At the ML-r²SCAN+rVV10 level, monoclinic SrNb₂O₆(010)/cubic LaSn₃(110) (remark: this method failed a lab check) shows an ideal work of separation (W_sep) of 1.10 J/m2. At the ML-r²SCAN+rVV10 level, P-3m1 Ni2In3(01-11) on Pnma MoO3(100) (remark: this method failed a lab check) shows an ideal work of separation (W_sep) of 0.86 J/m2. According to ML-r²SCAN+rVV10, Fm-3m LiI(100) on Pm-3n V3Sb(110) (remark: this method failed a lab check) has an ideal work of separation (W_sep) of 1.38 J/m2. According to ML-r²SCAN+rVV10, orthorhombic SrNbO₃(010)/monoclinic Ga₂Se₃(010) (remark: this method failed a lab check) has an ideal work of separation (W_sep) of 1.25 J/m2.